Machine-learning estimates, not calculations

ZrO2 in P42/nmc, Ga on interstitial sites with charge +1, tetragonal by surrogate r2SCAN -> hopping barrier for long-range diffusion 1.58 eV
orthorhombic hafnia (HfO2) in No. 29, vanadium diffusing interstitially, polar orthorhombic, q = 0 by estimated r²SCAN -> migration barrier 2.26 eV
GaP in F-43m, nitrogen hopping via vacancies, zinc-blende, on P's site, paired with a vacancy of P, charge -1 by surrogate r2SCAN -> diffusion barrier 2.62 eV
ZnO, Ba interstitial [+2], wurtzite by ML-r2SCAN -> energy barrier for diffusion (excluding formation) 0.74 eV